Surrogate-model predictions

{"formula": "monoclinic HfO2", "sg": "P21/c", "case": "Be on Hf's site next to N on O's site", "xc": "ML-DFT-HSE06", "pair binding energy for (Be_Hf-N_O)⁺³ from Be_Hf⁰ + N_O⁺³ (positive = bound) [eV]": 4.65}
{"formula": "IGZO", "sg": "P2/m", "case": "nearest-neighbor S_O–Ga_Zn pair, ordered alloy", "xc": "ML-estimated DFT-HSE06", "remark": "shallow levels aren't counted", "ε(+5/+3) − Ev [eV]": 0.1}
{"formula": "alpha-quartz silica", "case": "nearest-neighbor Se_O–C_O pair", "xc": "ML-predicted DFT-HSE06", "remark": "shallow levels aren't counted", "Ec − ε(0/-1) [eV]": 2.62}
{"formula": "SiC", "sg": "P63mc", "case": "F migration by the vacancy mechanism, 4H, on C's site, paired with a vacancy of C, charge +1", "xc": "ML-predicted DFT-r2SCAN", "migration barrier [eV]": 3.92}
{"formula": "bixbyite indium oxide", "sg": "Ia3̄", "case": "nearest-neighbor P_In–Ge_In pair", "xc": "ML-estimated DFT-HSE06", "pair binding energy for (Ge_In-P_In)⁺³ from Ge_In⁺¹ + P_In⁺² (positive = bound) [eV]": -0.09}
{"formula": "diamond cubic silicon", "case": "nearest-neighbor V_Si–Ag_Si pair", "xc": "surrogate DFT-HSE06", "remark": "shallow levels aren't counted", "ε(0/-1) − Ev [eV]": 0.41}
{"formula": "monoclinic zirconia", "case": "nearest-neighbor Hᵢ–W_Zr pair", "xc": "surrogate DFT-HSE06", "remark": "shallow levels aren't counted", "ε(+3/+2) − Ev [eV]": 2.82}
{"formula": "wurtzite AlN", "sg": "P63mc", "case": "Mn on Al's site next to interstitial Mn", "xc": "estimated DFT-HSE06", "pair binding energy for (Mn_Al-Mnᵢ)⁺³ from Mn_Al⁺¹ + Mnᵢ⁺² (positive = bound) [eV]": 0.74}
{"formula": "alpha-alumina", "sg": "R3̄c", "case": "nearest-neighbor Sn_Al–Be_Al pair", "xc": "surrogate DFT-HSE06", "pair binding energy for neutral pair from neutral constituents (positive = bound) [eV]": 5.53}
{"formula": "wurtzite GaN", "sg": "P63mc", "case": "Be on Ga's site next to La on Ga's site", "xc": "surrogate DFT-HSE06", "pair binding energy for neutral pair from neutral constituents (positive = bound) [eV]": 0.86}
{"formula": "zinc-blende GaAs", "sg": "F-43m", "case": "Re on Ga's site next to interstitial Mn", "xc": "surrogate DFT-HSE06", "pair binding energy for (Re_Ga-Mnᵢ)⁺² from Re_Ga⁺¹ + Mnᵢ⁺¹ (positive = bound) [eV]": 0.3}
{"formula": "diamond-cubic germanium", "case": "nearest-neighbor Coᵢ–B_Ge pair", "xc": "ML-predicted DFT-HSE06", "pair binding energy for neutral pair from neutral constituents (positive = bound) [eV]": 1.14}